Predictions of a model fitted to DFT (not simulated directly)

Calculations on the ErSi/BP(001) contact with ML-r²SCAN yield an interfacial energy of 0.69 J m⁻².
With ML-HSE06, we obtain for amorphous Ge20Ga18Te62 (remark: a learned potential made the glass) a predicted E$_g$ excluding tail states of 1.38 eV.
Calculations on monolayer HfS2 on Au(110) with ML-r²SCAN+rVV10 with HSE06 band edges (remark: this method failed a lab check) yield an n-type barrier height of 0.29 eV.
With ML-r²SCAN+rVV10 with HSE06 band edges, we obtain for a Te-on-Sr antisite defect (Te$_{Sr}$) in Sr$_3$Mg$_2$Cu$_4$Te$_9$ [P$\bar{1}$] (under the most favorable growth conditions for the defect) (remark: further charges may be stable) a ΔH$_f$ (E$_F$ = E$_{VBM}$ + E$_g$/2) of 1.07 eV.
With ML-HSE06 with spin–orbit coupling, we obtain for the interface of Zn$_{0.25}$Mg$_{0.75}$Se$_{0.75}$Te$_{0.25}$ with Al$_{0.25}$Ga$_{0.75}$As$_{0.125}$Sb$_{0.875}$ (substrate: GaSb(001)) (remark: this method failed a lab check) a valence band step from Al$_{0.25}$Ga$_{0.75}$As$_{0.125}$Sb$_{0.875}$ to Zn$_{0.25}$Mg$_{0.75}$Se$_{0.75}$Te$_{0.25}$ of -1.60 eV.
With ML-r²SCAN, we obtain for the CrB/Si(110) contact, with interfacial B an interfacial energy of 1.39 J m⁻².
Calculations on BaZn$_3$SiN$_4$ [Cm] with ML-r²SCAN yield a ΔH$_f$ of -0.62 eV per atom.
Calculations on the ScRh/β-Ga$_2$O$_3$($\bar{2}$01) contact with ML-r²SCAN with HSE06 band edges (remark: this method failed a lab check) yield an n-type barrier height of -0.27 eV.